Machine-learning estimates, not calculations

When a Ti substitutional on Al complexed with a Fe substitutional on Al (Ti<sub>Al</sub>–Fe<sub>Al</sub>) in α-alumina is calculated with ML-HSE (remark: shallow levels aren't counted), the (−2/−1) charge transition level above the VBM is 6.75 eV.
We ran estimated HSE on Al on Ga's site next to Na on Ga's site in zinc-blende GaAs (F-43m) (remark: shallow levels aren't counted) and found that its (−2/−1) charge transition level above the VBM is 0.35 eV.
When a Ca vacancy defect complexed with an O substitutional on F (Vac<sub>Ca</sub>–O<sub>F</sub>) in cubic calcium fluoride is calculated with surrogate HSE (remark: shallow levels aren't counted), the (0/+1) charge transition level above the VBM is 1.76 eV.
When a Sn substitutional on Si complexed with a Cl substitutional on C (Sn<sub>Si</sub>–Cl<sub>C</sub>) in beta-silicon carbide is calculated with ML-predicted HSE (remark: shallow levels aren't counted), the (+2/+3) charge transition level above the VBM is 1.28 eV.
We ran ML-estimated HSE on a Si substitutional on Hf complexed with a S substitutional on O (Si<sub>Hf</sub>–S<sub>O</sub>) in polar orthorhombic hafnium oxide (Pca2<sub>1</sub>, no. 29) (remark: shallow levels aren't counted) and found that its (0/+2) charge transition level above the VBM is 2.21 eV.
When Al on Y's site next to S on O's site in cubic Y2O3 (Ia-3) is calculated with estimated HSE (remark: shallow levels aren't counted), the (+4/+5) charge transition level above the VBM is 0.03 eV.
We ran surrogate HSE on a W substitutional on Zr complexed with a Sc substitutional on Zr (W<sub>Zr</sub>–Sc<sub>Zr</sub>) in monoclinic zirconia (remark: shallow levels aren't counted) and found that its (0/+1) charge transition level above the VBM is 3.16 eV.
We ran estimated HSE on O in an interstitial position complexed with a Mg substitutional on Ge (O<sub>i</sub>–Mg<sub>Ge</sub>) in zinc blende SiGe (atomically ordered alloy) (remark: shallow levels aren't counted) and found that its (−2/0) charge transition level above the VBM is 0.72 eV.
We ran ML-HSE on an O vacancy defect complexed with a Be substitutional on Ge (Vac<sub>O</sub>–Be<sub>Ge</sub>) in rutile germanium dioxide (P4<sub>2</sub>/mnm, no. 136) (remark: shallow levels aren't counted) and found that its (0/+1) charge transition level above the VBM is 0.66 eV.
We ran ML-predicted HSE on F on P's site next to Sr on In's site in zinc-blende InP (F-43m) (remark: shallow levels aren't counted) and found that its (−1/0) charge transition level above the VBM is 1.25 eV.
We ran estimated HSE on O in an interstitial position complexed with a B substitutional on Al (O<sub>i</sub>–B<sub>Al</sub>) in 2H-aluminum nitride (remark: shallow levels aren't counted) and found that its (0/+1) charge transition level above the VBM is 0.78 eV.
We ran surrogate HSE on interstitial N complexed with a Sr substitutional on B (N<sub>i</sub>–Sr<sub>B</sub>) in c-boron nitride (remark: shallow levels aren't counted) and found that its (0/+1) charge transition level above the VBM is 1.5 eV.
We ran ML-HSE on Li in an interstitial position complexed with a B substitutional on Hf (Li<sub>i</sub>–B<sub>Hf</sub>) in HZO (Pc, no. 7) (atomically ordered alloy) (remark: shallow levels aren't counted) and found that its (0/+1) charge transition level above the VBM is 0.89 eV.
When C in an interstitial position complexed with a Hf substitutional on Ga (C<sub>i</sub>–Hf<sub>Ga</sub>) in monoclinic gallium oxide is calculated with surrogate HSE (remark: shallow levels aren't counted), the (+2/+3) charge transition level above the VBM is 1.92 eV.
We ran ML-estimated HSE on C in an interstitial position complexed with a Ca substitutional on Ga (C<sub>i</sub>–Ca<sub>Ga</sub>) in zinc blende gallium antimonide (remark: shallow levels aren't counted) and found that its (−1/+1) charge transition level above the VBM is 0.28 eV.
When F on S's site next to interstitial Cl in 2H-MoS2 (P63/mmc) is calculated with estimated HSE (remark: shallow levels aren't counted), the (−1/0) charge transition level above the VBM is 1.24 eV.